At the ML-r2SCAN+rVV10 level, C$_{16}$H$_{12}$Y$_{3}$N$_{2}$O$_{16}$ (P-1, #2) shows an energy difference between the first and second conduction bands of 0.12 eV.